Machine-learning estimates, not calculations

Formula  Method  Remark  Work of separation [J/m^2]
film of Pd₂₀Te₇(11-20) on SnO₂(100)  ML-r²SCAN+rVV10  this method failed a lab check: work of separation  0.8
Im-3m W(111) on Pm-3m FeRh(100)  ML-r²SCAN+rVV10  -  5.8
film of BaPd(111) on YCo₅(10-10)  ML-r²SCAN+rVV10  -  2.8
Immm Sr2PdO3(001) on Fm-3m Li3Sb(111)  ML-r²SCAN+rVV10  -  1.3
Zn(0001)/B-terminated Ta₂B(001)  ML-r²SCAN+rVV10  this method has passed no lab check, and failed one on pairs that react  2.3
film of Zr₅Te₄(100) on TmTl(110)  ML-r²SCAN+rVV10  -  1.3
film of BaNbO₃(110) on ThOS(001)  ML-r²SCAN+rVV10  this method failed a lab check: work of separation  1.2
P-6m2 MoP(10-11) on Fm-3m Th(110)  ML-r²SCAN+rVV10  -  3.1
I-4 Zr3Te(110) on Pm-3m NiAl(110)  ML-r²SCAN+rVV10  -  3.7
film of BaAg₅(10-10) on hexagonal BN(0001)  ML-r²SCAN+rVV10  this method failed a lab check: work of separation  0.5
film of LaPd₃(110) on Mg(10-11)  ML-r²SCAN+rVV10  -  3
Ta(110) on Si-ended Mo3Si(110) (A15 structure)  ML-r²SCAN+rVV10  this method has passed no lab check, and failed one on pairs that react  4.3
film of BaAg₂(011) on Au(111)  ML-r²SCAN+rVV10  -  1.8
Rh(111)/Mo₂C(110)  ML-r²SCAN+rVV10  this method has passed no lab check, and failed one on pairs that react  4.7
film of Ir(111) on NaO(0001)  ML-r²SCAN+rVV10  this method failed a lab check: work of separation  1
film of V₂GaC(0001) on rhombohedral Al₂O₃(01-12)  ML-r²SCAN+rVV10  this method failed a lab check: work of separation  2.4
film of VNi₃(001) on TaAs₂(20-1)  ML-r²SCAN+rVV10  -  3.5
film of Al(111) on Ti₃O(0001)  ML-r²SCAN+rVV10  -  3.6
R32 Ni3Se2(10-11) on I41/amd Mg2NF(001)  ML-r²SCAN+rVV10  this method failed a lab check: work of separation  1.3
film of ZrTe₅(010) on Fe(110)  ML-r²SCAN+rVV10  -  1.5
film of Ti₃O(0001) on KF(100)  ML-r²SCAN+rVV10  this method failed a lab check: work of separation  0.7
film of Lu₂Sn₂O₇(110) on ThS₂(001)  ML-r²SCAN+rVV10  -  1.1
film of TbTe(100) on Ge(110)  ML-r²SCAN+rVV10  this method failed a lab check: work of separation  1.2
film of NbAs₂(20-1) on Al(111)  ML-r²SCAN+rVV10  -  1.8